# Neural-network predictions for real and hypothetical materials (not simulated directly)

According to ML-r²SCAN+rVV10 with HSE06 band edges, P on Se's site in Ga7Se10 [R32] (in the growth that favours it most) (remark: further charges may be stable) has a formation energy ΔE_f with the Fermi level at the center of the bandgap of 0.60 eV.

According to ML-r²SCAN+rVV10, Rb2HfBr2Cl4 [I4/mmm] (temperature: 300 K) has a lattice thermal conductivity without isotope scattering of 0.45 W/m·K.